compound  symmetry  system  functional  remark  result
TiCoFeSi2  I-4m2  -  ML-DFT (r2SCAN)  -  incompressibility 200 GPa
RuOs on a ZrO₂ substrate  -  -  ML-DFT (r2SCAN)  a learned potential made the glass  rigid work of separation 2.28 J m-2
AgH₂C₅O₄  P-1, triclinic  at 300 K  ML-DFT (r2SCAN)  -  isotope-pure lattice thermal conductivity (LTC) 1.17 W/(m·K)
Y₆La₃As₄S  Pmc2₁, orthorhombic  point defect Va_{S}⁰, S-rich  ML-DFT (r2SCAN)  -  E_f 5.07 eV
non-crystalline Ge₀.₄₁Sb₀.₁₆Se₀.₄₃  -  -  ML-r2SCAN+D3  a learned potential made the glass  formation energy -0.07 eV atom⁻¹
Cu₉Li₂KAs₆  P-3m1, trigonal  -  ML-DFT (r2SCAN)  -  room-temperature resistivity 36.1 micro-ohm cm
SnGa₄Ba₄Se₁₂  P-42₁c, tetragonal  -  ML-DD-r2SCANH with spin-orbit coupling  -  estimated band-gap energy 2.91 eV
Pd₃V₂S₈  Pnc2, orthorhombic  -  ML-r2SCAN+rVV10  -  incompressibility 36.0 GPa
GaSb/MgS₀.₁₈₇₅Se₀.₃₁₂₅Te₀.₅ interface grown on Al₀.₈₁₂₅Ga₀.₁₈₇₅Sb(001)  -  -  ML-HSE06 + SOC  this method failed a lab check  VBO (GaSb relative to MgS₀.₁₈₇₅Se₀.₃₁₂₅Te₀.₅) 1.76 eV
Si₀.₉₃₇₅Ge₀.₀₆₂₅/Si₀.₂₈₁₂₅Ge₀.₆₂₅Sn₀.₀₉₃₇₅ interface grown on GaAs(001)  -  -  ML-HSE06 + SOC  this method failed a lab check  CBO (Si₀.₂₈₁₂₅Ge₀.₆₂₅Sn₀.₀₉₃₇₅ relative to Si₀.₉₃₇₅Ge₀.₀₆₂₅) 0.64 eV
Tl6MoO12  R-3  -  ML-hybrid DFT (HSE06)  -  optical permittivity ε_opt 6.25
Pt₆Ir₂Ru₄Co₃(135) surface  Fmm2, orthorhombic  -  ML-RPBE  -  DFT (RPBE) adsorption energy for H* -0.45 eV
amorphous As78Ta22 oxide  -  -  ML-DFT (r2SCAN)  a learned potential made the glass  formation energy -2.09 eV atom⁻¹
non-crystalline Y₀.₆₄Si₀.₂₆La₀.₁O₁.₆₃  -  -  ML-DFT (r2SCAN)  a learned potential made the glass  formation energy -3.47 eV atom⁻¹
ordered Hg₀.₂₅Cd₀.₇₅Te  P-4m2, tetragonal  point defect Te_{Cd}  ML-r2SCAN+rVV10 with HSE06 band edges  further charges may be stable  (+/0) CTL above the VBM 0.35 eV
CrW2O9  C2/c  -  ML-DFT (r2SCAN)  -  estimated band-gap energy 2.19 eV
amorphous Hf57Si26Zr12Sr5 oxide  -  -  ML-DFT (r2SCAN)  a learned potential made the glass  ε(0) 14.0
NiTi₂Fr₂I₈  P1, triclinic  -  ML-r2SCAN+rVV10 and HSE06  -  static k value 7.4
Hf₀.₇Ta₀.₃O₂.₁₅ on top of InAs  -  -  ML-r2SCAN with hybrid band edges  a learned potential made the glass; this method failed a lab check  CBO (Hf₀.₇Ta₀.₃O₂.₁₅ relative to InAs) 3.09 eV
non-crystalline Ge₀.₂₇Si₀.₁₁Te₀.₆₂  -  -  an ML model of a learned potential  -  mass per unit volume 4.95 g/cm³
Mo(110)/single-layer antimonene contact  -  -  ML-r2SCAN+rVV10  -  unrelaxed W_sep 1.81 J m-2
GaPa4Se4  I4/m  -  ML-DFT (r2SCAN)  -  modulus of rigidity 38.7 GPa
Ir(111) on B-ended Mo2B(001) (CuAl2 structure)  -  -  ML-r2SCAN+rVV10  this method failed a lab check  ideal work of separation 4.99 J m-2
non-crystalline W₀.₂₅Te₀.₀₇Se₀.₆₈  -  -  ML-r2SCAN+rVV10  a learned potential made the glass  E-modulus 29.8 GPa